Machine-learning estimates, not calculations

With estimated r2SCAN+rVV10, we obtain for a film of YMg(100) on NaMgF3(010) (remark: this method failed a lab check: work of separation) a work of separation of 1.3 J/m².